Estimates, from a fitted model

For each compound: ML-estimated formation enthalpy [eV/atom]; ML-estimated thermal conductivity [W/(m K)]; ML-estimated Debye temperature [K]; ML-estimated maximum zone-centre phonon frequency [cm⁻¹]; ML-estimated point of fusion [K]
Zr$_{0.2}$N$_{0.93}$O$_{0.8}$ | -0.77 3.69 293 1800 740
Fe$_3$Zr | -0.19 16.2 400 290 1700
Cr3SiO11 | -1.80 3.57 336 1100 660
Li$_8$SiSe$_6$ | -1.27 1.74 290 500 1200
Mo$_5$Si$_6$ | -0.44 27.2 654 450 2200
HoRb$_3$Br$_6$ | -2.12 0.67 128 190 1000
MgBa$_2$H$_6$ | -0.54 3.56 333 1300 1100
KY2Sb3O9 | -2.43 1.59 333 760 1400
SiPt$_3$ | -0.59 5.4 253 360 1600
Ge$_{0.6}$Li$_{16.42}$Si$_{3.4}$ | -0.25 1.67 489 450 950
H$_6$MgO$_7$Se | -1.32 1.57 418 3100 630
TlNa$_3$O$_3$ | -1.35 2.56 299 540 1100
Bi$_2$Ag | 0.04 14.4 131 120 620
Ba3Cr2NiAg24S19 | -0.48 0.312 180 350 1200
MoAlGd$_3$Ba$_2$O$_{11}$ | -3.29 1.30 393 820 1900
Ag$_3$BrF$_2$ (P2$_1$/c) | -0.90 0.67 162 220 730